Estimates, from a fitted model

ML-estimated elastic constant C12 [gigapascals]:
LuGa2B2O = 84
K6HoPt3I21 = 11.9
Co0.846Sr0.094O = 111
CPO4 = 9.5
Si0.6Ge0.4I4 = 5.4
Mn8Bi = 55
DyV4Ni8 = 135
PrVCoSe5 = 39.7
Mg0.98Ti0.02O2H2 = 42.5
Os0.5Ta0.5 = 198
InGa8As6P3 = 49.0
CdPt = 109
Fe0.94Ni0.06 = 134
BaNi9Sn4 = 89
LaZn6GaGe2O13 = 105
C0.9975P0.0025 = 126
BiCl6KRb2 = 10.4
GaCoP = 89
TaVW = 184
LiEuF3 = 45.2
Zr2Xe = 46.5
CrLiNi = 53
Nb0.16Zr0.84 = 73
AlGe = 41.7